Machine-learning estimates, not calculations

Compound & Symmetry & Case & Theory & Result \\
\hline
tetragonal ZrO2 & - & interstitial Ca atoms with charge +2 & estimated HSE06 & migration barrier 2.05 eV \\
SiC & P63mc & W migration by the interstitial mechanism, 4H, charge +1 & estimated r2SCAN & diffusion barrier 2.51 eV \\